Properties predicted by machine learning for real and hypothetical materials (not first-principles results).

When a (11-20)-oriented surface of Be1 Mg1 Te2 [R3m, rhombohedral] is calculated with ML-r²SCAN, the ionization energy is 5.66 eV.